Surrogate-model predictions

YSi(111)/RbLuO$_2$(0001) interface / ML-estimated r²SCAN+rVV10 (remark: this method failed a lab check: work of separation) / separation work 0.3 J m-2
YIr$_2$(111)/TaRu(110) interface / ML-estimated r²SCAN+rVV10 / separation work 4.2 J m-2
Pd(111) on IrO2(100) (rutile structure) / ML-estimated r²SCAN+rVV10 (remark: this method has passed no lab check, and failed one on pairs that react) / ideal work of separation (W$_{sep}$) 2.4 J m-2
Au(111)/Al(100) interface / ML-estimated r²SCAN+rVV10 / separation work 2.5 J m-2
Mg(0001) bonded to Ti$_2$N(101) / ML-estimated r²SCAN+rVV10 (remark: this method has passed no lab check, and failed one on pairs that react) / ideal work of separation (W$_{sep}$) 2.1 J m-2
F-43m BAs(111)A on R-3m Ba2NF(01-12) / ML-estimated r²SCAN+rVV10 / separation work 0.5 J m-2
trigonal SiO$_2$(10-10)/Ba$_3$P$_2$O$_8$(0001) interface / ML-estimated r²SCAN+rVV10 / separation work 1.1 J m-2
MgB$_4$(101)/CaZn$_2$As$_2$(10-11) interface / ML-estimated r²SCAN+rVV10 / separation work 1.4 J m-2
SrCuAs(10-12)/AgGaSe$_2$(110) interface / ML-estimated r²SCAN+rVV10 / separation work 1.2 J m-2
TmMg(100)/LaSb(100) interface / ML-estimated r²SCAN+rVV10 / separation work 1.6 J m-2
Hf$_2$Ge(211)/V$_3$Ge(100) interface / ML-estimated r²SCAN+rVV10 / separation work 3.7 J m-2
Pm-3m BaNbO3(110) on P3121 IrGe4(10-11) / ML-estimated r²SCAN+rVV10 / separation work 1.2 J m-2